Q: What does ML-HSE06 + spin-orbit coupling give for BaY2SnSe6 [P-1]?
A: The conduction-band effective mass is 0.57 m_0.

Q: What does ML-DFT-r2SCAN give for silver hexafluoroaluminate (Ag$_{3}$AlF$_{6}$) [No. 182]?
A: The conduction-band effective mass is 0.55 m_0.

Task: estimate the ML-r2SCAN+rVV10 result for K$_{6}$Cd$_{2}$HgO$_{6}$ [No. 139].
Answer: conduction-band effective mass 0.69 m_0

Task: estimate the ML-r2SCAN+U+rVV10 result for CaBaI$_{6}$ [No. 162].
Answer: conduction-band effective mass 1.30 m_0